Surrogate-model predictions

Within ML-r2SCAN+rVV10, Ca(111)/rutile-type SiO₂(100) (remark: this method failed a lab check: a work of adhesion's change between two substrates) is found to have a reversible work per unit area to separate the interface into two free surfaces of 1 J/m^2. Ce(111)/LiCl(001) was studied in ML-r2SCAN+rVV10 (remark: this method failed a lab check: a work of adhesion's change between two substrates), where its reversible work per unit area to separate the interface into two free surfaces equals 0.5 J/m^2.